Q: What does ML-r²SCAN+U give for BaSr2NpNi3Sb2O18 [P2_1/c, No. 14]?
A: The distance to the next valence band of its spin is 0.00 eV.

Task: estimate the ML-DFT-r2SCAN result for Ta2V21Ga7Au [Cmmm, No. 65].
Answer: reflectance (dip in reflectance) 53 %